Values estimated by a neural network for possibly hypothetical materials (not simulated directly).

[ML-hybrid DFT (HSE06)] Pt2Co2CO6 (P21): high-frequency relative permittivity = 5.93
[ML-r2SCAN+rVV10 with HSE06 band edges] MgBr2(0001) (P-3m1)/AlGaAs2(001) (P-4m2) [zincblende (100)] interface: valence band offset (MgBr2 relative to AlGaAs2) = -3.31 eV